Calculated results with some random noise added

## wurtzite gallium(III) nitride, Si–vacancy defect pair ($\mathrm{Si_{Ga}}$–$\mathrm{Va_{Ga}}$)
approximate DFT-HSE06 results
pair binding energy (neutral pair from neutral constituents, positive means attraction): 2.6 eV

## carbon (Fd$\bar{3}$m), B–Sn defect pair ($\mathrm{B_{C}}$–$\mathrm{Sn_{C}}$)
approximate DFT-HSE06 results
charge-state transition level (+/0) referenced to the VBM: 1.51 eV

## baddeleyite-type hafnium dioxide, S–Si defect pair ($\mathrm{S_{O}}$–$\mathrm{Si_{Hf}}$)
approximate DFT-HSE06 results
remark: some electrons of S_O–Si_Hf(-2) may be the host's own; a level of S_O–Si_Hf may be missing
charge-state transition level (0/2-) under the CBM: 0.46 eV

## zinc-blende ZnSe (F$\bar{4}$3m), zinc divacancy ($\mathrm{Va_{Zn}}$–$\mathrm{Va_{Zn}}$)
approximate DFT-HSE06 results
remark: v_Zn–v_Zn can rearrange into a lower defect
charge-state transition level (3-/4-) referenced to the VBM: 2.7 eV

## monoclinic ZrO2 (P21/c), Si on Zr's site
approximate DFT-HSE06 results
remark: some electrons of Si_Zr(-2) may be the host's own
charge-state transition level (-/2-) referenced to the VBM: 5.41 eV

## beta-carborundum, Si-site B
approximate DFT-HSE06 results
remark: at or just beyond a band edge in HSE06
charge-state transition level (+/0) referenced to the VBM: 0.13 eV

## germanium-I, As–C defect pair ($\mathrm{As_{Ge}}$–$\mathrm{C_{Ge}}$)
approximate DFT-HSE06 results
pair binding energy (($\mathrm{As_{Ge}}$-$\mathrm{C_{Ge}}$)$^{×}$ from $\mathrm{As_{Ge}}^{•}$ + $\mathrm{C_{Ge}}^{×}$ + e⁻, positive means attraction): 0.08 eV

## wurtzite beryllia (P6$_3$mc), $\mathrm{Ge_{i}}$ migration, net charge +4
approximate DFT-HSE06 results
remark: In r2SCAN another form that isn't compact lies up to 0.2 eV below the one that the barrier counts from
energy barrier for three-dimensional migration: 3.3 eV

## zinc-blende Si$_{0.5}$Ge$_{0.5}$, B–Sn defect pair ($\mathrm{B_{Ge}}$–$\mathrm{Sn_{Ge}}$), atomically ordered alloy
approximate DFT-HSE06 results
remark: B_Ge–Sn_Ge(-1) can rearrange into a lower defect; Sn_Ge(0) can rearrange into a lower defect
pair binding energy (E$_F$ = E$_v$ + E$_g$/2, positive means attraction): 0.13 eV

## bulk 2H-molybdenum(IV) sulfide (P6$_3$/mmc), $\mathrm{N_{i}}$ migration, singly negative
approximate DFT-r2SCAN results
(0 0 1) in-plane migration barrier: 2.42 eV

## hexagonal lanthanum(III) oxide, Ge–Hf defect pair ($\mathrm{Ge_{La}}$–$\mathrm{Hf_{La}}$)
approximate DFT-HSE06 results
remark: the host may rearrange around Ge_La–Hf_La(0); the host may rearrange around Ge_La–Hf_La(-2)
charge-state transition level (0/2-) referenced to the VBM: 4.71 eV

## diamond cubic Si (Fd-3m), As on Si's site next to P on Si's site
approximate DFT-HSE06 results
pair binding energy (($\mathrm{As_{Si}}$-$\mathrm{P_{Si}}$)$^{×}$ from $\mathrm{As_{Si}}^{•}$ + $\mathrm{P_{Si}}^{•}$ + 2 e⁻, positive means attraction): 0.2 eV